Estimated by a model fitted to DFT

Formula & Symmetry & Case & Functional & Remark & Result \\
\hline
CaF2 & Fm-3m & N on F's site next to Zn on Ca's site & ML-estimated HSE & shallow levels aren't counted & charge-state transition level (−/2−) referenced to the VBM 5.19 eV \\
Si & - & substitutional vanadium neighboring substitutional Ge & ML-predicted HSE & shallow levels aren't counted & charge-state transition level (0/−) referenced to the VBM 1.11 eV \\
cubic Sc$_{2}$O$_{3}$ & - & $\mathrm{C_{i}}$-$\mathrm{N_{O}}$ & surrogate HSE & shallow levels aren't counted & charge-state transition level (3+/+) referenced to the VBM 2.79 eV \\
4H-SiC & P63mc & Bi on C's site next to vanadium (V, which isn't a vacancy) on Si's site & surrogate HSE & shallow levels aren't counted & charge-state transition level (0/−) referenced to the VBM 2.9 eV \\